Surrogate-model predictions

- B2 YAg(110) grown on titanium disilicide (021) [Cmcm]: estimated r2SCAN+rVV10 work of separation W_sep 2.79 J/m²
- hexagonal Nb₂AlC(0001) grown on orthorhombic zinc orthostannate (011) [spinel (111)]: estimated r2SCAN+rVV10 (remark: this method failed a lab check: work of separation) work of separation W_sep 4.39 J/m²
- hexagonal potassium antimonide (101̄1) grown on orthorhombic germanium selenide (100): estimated r2SCAN+rVV10 work of separation W_sep 0.55 J/m²
- Fm-3m Pb(100) on Pna21 CdP2(010): estimated r2SCAN+rVV10 (remark: this method failed a lab check: work of separation) work of separation W_sep 0.65 J/m²
- P63/mmc Nb2AlC(10-10) on P42/mnm MgF2(100): estimated r2SCAN+rVV10 (remark: this method failed a lab check: work of separation) work of separation W_sep 0.65 J/m²
- Pm-3m HoHg(111) on Fd-3m LuRh2(111): estimated r2SCAN+rVV10 work of separation W_sep 3.94 J/m²
- bcc lithium(110) grown on rhombohedral RbHoO₂(101̄4): estimated r2SCAN+rVV10 (remark: this method failed a lab check: work of separation) work of separation W_sep 0.81 J/m²
- P63/mmc Ho(10-10) on P63mc PbI2(0001): estimated r2SCAN+rVV10 (remark: this method failed a lab check: work of separation) work of separation W_sep 1.21 J/m²
- hexagonal YGa₂(112̄0) grown on hexagonal molybdenum disulfide (0001): estimated r2SCAN+rVV10 (remark: this method failed a lab check: work of separation) work of separation W_sep 0.54 J/m²
- gallium(010) in contact with niobium disilicide (0001): estimated r2SCAN+rVV10 (remark: this method has passed no lab check, and failed one on pairs that react) work of separation W_sep 2.4 J/m²
- cubic scandium trialuminide (111) grown on rhombohedral PtTe(0001): estimated r2SCAN+rVV10 work of separation W_sep 1.21 J/m²
- Pnma IrSi(011) on Fm-3m Al(111): estimated r2SCAN+rVV10 work of separation W_sep 2.49 J/m²
- rutile iridium oxide (101) grown on hexagonal nickel antimonide (0001): estimated r2SCAN+rVV10 work of separation W_sep 2.72 J/m²
- P63/mmc BaNiO3(11-20) on Fm-3m K2PtCl6(100): estimated r2SCAN+rVV10 work of separation W_sep 0.54 J/m²
- La(111) on HfC(110) (rock salt structure): estimated r2SCAN+rVV10 (remark: this method has passed no lab check, and failed one on pairs that react) work of separation W_sep 3.72 J/m²
- β-Mo₂N(001) grown on orthorhombic indium monosulfide (100): estimated r2SCAN+rVV10 (remark: this method failed a lab check: work of separation) work of separation W_sep 1.43 J/m²